Rough figures, taken from calculations and perturbed at random

According to approximate HSE06, the Si–Ta complex (Si_Hf–Ta_Hf) in monoclinic HfO2 (remark: some electrons of Si_Hf–Ta_Hf(-3) may be the host's own; some electrons of Si_Hf(-2) may be the host's own) has a binding energy ((Si_Hf–Ta_Hf) (q = -3) from Si_Hf (q = -2) + Ta_Hf (q = -1), positive means attraction) of -0.06 eV.